Predictions of a model fitted to DFT for possibly hypothetical materials (not first-principles results)

glassy Ge21Se17S62
functional: ML-DFT (r2SCAN)
remark: a learned potential made the glass
static dielectric constant: 5.71

amorphous Si78Al12Ca10 oxynitride with 59% N
functional: ML-DFT (r2SCAN)
remark: a learned potential made the glass
static dielectric constant: 8.2

glassy Ge46Te34Se20
functional: ML-DFT (r2SCAN)
remark: a learned potential made the glass
static dielectric constant: 26.4

amorphous Ge29As17Se51S3
functional: ML-DFT (r2SCAN)
remark: a learned potential made the glass
static dielectric constant: 11.0

amorphous Si70Zr30 oxide
functional: ML-DFT (r2SCAN)
remark: a learned potential made the glass
static dielectric constant: 6.78

glassy W6Te19Se75
functional: ML-DFT (r2SCAN)
remark: a learned potential made the glass
static dielectric constant: 14.2

glassy Ge6Sb25S69
functional: ML-DFT (r2SCAN)
remark: a learned potential made the glass
static dielectric constant: 13.7

glassy (ZrO2)0.86(TiO2)0.08(HfO2)0.06
functional: ML-DFT (r2SCAN)
remark: a learned potential made the glass
static dielectric constant: 24.1

glassy (Al2O3)0.504(HfO2)0.347(La2O3)0.149
functional: ML-DFT (r2SCAN)
remark: a learned potential made the glass
static dielectric constant: 13.9

glassy (TiO2)0.659(SiO2)0.242(La2O3)0.099
functional: ML-DFT (r2SCAN)
remark: a learned potential made the glass
static dielectric constant: 20.1

glassy Ge24As24Se52
functional: ML-DFT (r2SCAN)
remark: a learned potential made the glass
static dielectric constant: 10.9

amorphous As21Si9Ge15Se55
functional: ML-DFT (r2SCAN)
remark: a learned potential made the glass
static dielectric constant: 9.4